Estimates for ideal, clean interfaces

## paraelectric BaAl2O4(0001) with a hexagonal BaAg5(0001) overlayer
estimated r2SCAN+rVV10 results
remark: this method failed a lab check: work of separation
work of separation: 1.28 J/m^2

## orthorhombic Sc2Te3(001) with an orthorhombic InS(100) overlayer
estimated r2SCAN+rVV10 results
work of separation: 0.56 J/m^2

## Fm-3m Pt(100) on P-3m1 Co2AlSi2(11-20)
estimated r2SCAN+rVV10 results
work of separation: 4.64 J/m^2

## rhombohedral RbSmO2(10-11) with an orthorhombic RuGa2(010) overlayer
estimated r2SCAN+rVV10 results
work of separation: 0.8 J/m^2

## cubic SrMg(110) with a cubic LuRh2(110) overlayer
estimated r2SCAN+rVV10 results
work of separation: 2.69 J/m^2

## Pm-3m Ti3InN(111) on Fm-3m Ni(100)
estimated r2SCAN+rVV10 results
work of separation: 4.76 J/m^2

## hexagonal Pd2Si(0001) with a WC-type MoP(10-10) overlayer
estimated r2SCAN+rVV10 results
work of separation: 2.57 J/m^2

## Cmcm ZrGe2(010) on Fm-3m ZrO2(111)
estimated r2SCAN+rVV10 results
remark: this method failed a lab check: work of separation
work of separation: 1.2 J/m^2

## YSi(111)/Pt(111) interface
estimated r2SCAN+rVV10 results
remark: this method has passed no lab check, and failed one on pairs that react
work of separation: 3.97 J/m^2

## antiperovskite K3AuO(110) with a tetragonal WB(001) overlayer
estimated r2SCAN+rVV10 results
remark: this method failed a lab check: work of separation
work of separation: 0.64 J/m^2

## P6/mmm LaGa2(10-11) on Pm-3m TmIn3(111)
estimated r2SCAN+rVV10 results
work of separation: 1.71 J/m^2

## graphite-type C(0001)/CoAl(110) interface
estimated r2SCAN+rVV10 results
remark: this method failed its lab check
work of separation: 0.31 J/m^2

## cubic TiNiSn(110) with a cubic Ir3Ge7(110) overlayer
estimated r2SCAN+rVV10 results
remark: this method failed a lab check: work of separation
work of separation: 3.21 J/m^2

## hexagonal TiSe(10-10) with a bcc Ta(110) overlayer
estimated r2SCAN+rVV10 results
work of separation: 2.79 J/m^2

## hexagonal BaAg5(10-10) with a trigonal Ag2F(10-10) overlayer
estimated r2SCAN+rVV10 results
work of separation: 2.41 J/m^2

## Li2O(111)/Pb(111) interface
estimated r2SCAN+rVV10 results
remark: this method failed a lab check: a work of adhesion's change between two substrates
work of separation: 0.35 J/m^2